Surrogate-model predictions

| crystal | case | theory | binding energy (positive if they attract) (Y_Hf(0) + O_i(+2) → Y_Hf–O_i(+2)) [eV] |
|---|---|---|---|
| m-HfO₂ | Y–O complex (Y_Hf–Oᵢ) | estimated HSE06 | 0.72 |